Every entry in this file is a machine-learned estimate of what the listed functional would return, not a calculated or measured result. Some random noise has been added.

Checked the ML-predicted HSE06 defect binding energy (pair and separate parts all uncharged, positive means bound) for a single Br atom replacing S immediately neighbouring Se substituting for S in monolayer MoS2 and got about 0.9 eV.
ML-predicted r²SCAN relaxed separation work (lower of the values for leaving the impurity on the film or on the substrate) for the Al3Sc(111)/PtCoO2(01-12) stack with B at an areal density of 4.1 nm^-2 between the layers (remark: not checked against measurements): 2.33 J/m^2.
Modelling the Os(0001)/Nb2O5(110) boundary decorated with 1/2 ML of Cl (remark: this method failed a lab check: a work of adhesion's change between two substrates) with ML-predicted r2SCAN+rVV10, one finds that the relaxed film-substrate work of separation is 0.6 J/m^2.
The ML-predicted r²SCAN minimum segregation energy (interface minus semiconductor interior, at the most favourable site) for the Cl_i defect at the junction of ZrMo2 (relaxed from COD 1522745) and Ge(111) (remark: an idealized interface) is -2.5 eV.
In the case of nickel at the germanium position paired with ruthenium at the silicon position in zinc-blende Si0.5Ge0.5 (ordered alloy structure), the pair binding energy (positive means attraction) for neutral defects from ML-predicted HSE06 is about 0.6 eV.
